formula  space group  case  functional  remark  result
HfMgBeAg2O5  P21  -  ML-hybrid DFT (HSE06)  -  estimated band gap 2.80 eV
Ni5O8  C2/m  -  ML-r2SCAN+U+rVV10  -  energy of formation -0.88 eV per atom
SiO2-B2O3-WO3-ZrO2 glass (molar ratio 47.7:16.3:25.6:10.5)  -  -  ML-r2SCAN with HSE06's shift  a learned potential made the glass; this method failed a lab check  estimated Tauc gap 4.63 eV
phosphorus  Cmce  dilute limit of Al doping  ML-r2SCAN+rVV10  -  heat of solution from its element 0.40 eV
Y2O3-TiO2-Al2O3 glass (molar ratio 34.6:52.9:12.5)  -  -  ML-DFT (r2SCAN)  a learned potential made the glass  static dielectric constant 19.7
Al73N27 glass (2.099 g/cm3)  -  -  ML-r2SCAN+rVV10  a learned potential made the glass  Young's modulus 116 GPa
K3NpPu2Se6  R3m  -  ML-hybrid DFT (HSE06)  -  estimated band gap 1.62 eV
Ca10(AsO4)6Se  P-3  -  ML-DFT (r2SCAN)  -  electronic permittivity by r2SCAN 3.21
GaPS2Se2  P1  at T = 300 K  ML-r2SCAN+rVV10  -  isotopically pure lattice thermal conductivity 5.5 W/(m K)
Al2O3-La2O3-HfO2-MgO glass (molar ratio 21.3:20.6:36.9:21.3)  -  -  ML-r2SCAN+rVV10  a learned potential made the glass  density 6.04 g/cm³
Ta2Si/O-terminated diamond(100) interface  -  -  ML-DFT (r2SCAN)  -  interface energy -2.57 J/m²
BCuSe2  I-42d  Cu-site Fe (Fe(Cu)), growth conditions giving the lowest defect formation energy  ML-r2SCAN with HSE06 band edges  further charges may be stable  formation energy with Fermi level in mid gap 1.41 eV
a-Y0.9Nb0.1O1.6/4H-SiC insulator-semiconductor interface  -  -  ML-r2SCAN with hybrid band edges  a learned potential made the glass; this method failed a lab check  electron barrier -0.11 eV
Mg2Al8Ge4PdAu  I-4m2  -  ML-DFT (r2SCAN)  -  bulk modulus 85 GPa
As(0001) on Ta3N5(110)  -  -  ML-r2SCAN+rVV10  this method failed a lab check  work of separation 0.54 J/m²
Al0.5625Ga0.4375As0.1875P0.8125/Al0.875Ga0.125As0.625P0.375 heterojunction (substrate: GaAs(110))  -  -  ML-HSE06 with spin–orbit coupling  this method failed a lab check  electron barrier from the first layer into the second -0.01 eV
Ba2CaF6  Fm-3m  (110)-oriented surface, from the bulk band edges  ML-r2SCAN+U  -  ionization potential 8.13 eV
Mg7ZnP8  Imma  -  ML-DFT (r2SCAN)  without LO-TO splitting  top optical phonon 441 cm⁻¹
NiV2(PO4)3  P-1  -  ML-r2SCAN+U  -  mean linear thermal expansion at 300 K 4.1 ppm/K
BiZnInS4  Imma  at 300 K  ML-DFT (r2SCAN)  -  isotopically pure lattice thermal conductivity 2.59 W/(m K)
Ca4NO4Sc  I4/mmm  (001)-oriented surface, from the bulk band edges  ML-hybrid DFT (HSE06)  -  ionization potential 3.29 eV
PbO-HfO2-WO3-La2O3 glass (molar ratio 42.9:42.9:9.4:4.7)  -  -  ML-r2SCAN+rVV10  a learned potential made the glass  density 8.35 g/cm³
KTaO3/BaxSr1−xGeO3 (x = 0.5) heterojunction (substrate: La0.5Bi0.5InO3(001))  -  -  an ML model of a dielectric-dependent hybrid with spin–orbit coupling  this method failed a lab check  electron barrier from the first layer into the second -1.85 eV
KSbO3  Pm-3m  K and Sb on each other's sites, charge: 0  ML-r2SCAN+U  -  energy to exchange two nearby atoms 6.61 eV